Estimates from a network trained on simulations for possibly hypothetical materials

Calculations on ML TiS3 on a Ti3C2Cl2 electrode with ML-r²SCAN+rVV10 yield a unrelaxed work of separation of 0.28 J/m².
With ML-r²SCAN+rVV10, we obtain for monolayer SnSe on HfTe2 a unrelaxed work of separation of 0.33 J/m².
Calculations on ML HfSe2 on a Zn (10-10) electrode with ML-r²SCAN+rVV10 yield a unrelaxed work of separation of 0.43 J/m².
With ML-r²SCAN+rVV10, we obtain for monolayer WS2 on Cr(100) a unrelaxed work of separation of 2.28 J/m².
Calculations on ML MoSi2N4 on a 1T-TaS2 electrode with ML-r²SCAN+rVV10 yield a unrelaxed work of separation of 0.31 J/m².
With ML-r²SCAN+rVV10, we obtain for monolayer arsenene on IrO2(110) a unrelaxed work of separation of 2.10 J/m².
With ML-r²SCAN+rVV10, we obtain for ML WSSe (S side down) on a Pd (110) electrode a unrelaxed work of separation of 1.51 J/m².
With ML-r²SCAN+rVV10, we obtain for ML Sb2Te3 on a CoSi2 (111) electrode a unrelaxed work of separation of 0.66 J/m².